Estimates, from a fitted model

# ML-estimated lattice constant a [Å]
tetragonal Sr2Au6As5 (I4/mmm) = 4.700
trigonal Cs2O0.2Hg6.8 (P-3m1) = 7.74
I4/mmm YFe1.86Ni0.14Si2 = 3.862
hexagonal La5C3N (P6_3/mmc) = 7.33
cubic GeRu3Si4 (P2_13) = 5.925
cubic Sm4FeGa10.4Si1.6 (Im-3m) = 8.89
cubic NbTeI (F-43m) = 6.077
rhombohedral Ba3CeC3SeO13 (R3m) = 8.91
tetragonal YAl5Co (P4/mmm) = 4.352
tetragonal Mn2CoF6 (P4_2/mnm) = 4.989
tetragonal CoCd(TeCN)4 (I-4) = 11.17
tetragonal SbAlVF6 (P4_2nm) = 5.828
cubic K2RbHoCl6 (Fm-3m) = 10.59
hexagonal LuSi3B2 (P6/mmm) = 4.243
Fm-3m La0.26Y0.74H3 = 6.33
Fd-3m Y0.95Tb0.05Mn2.44Zn16.6In2.96 = 11.48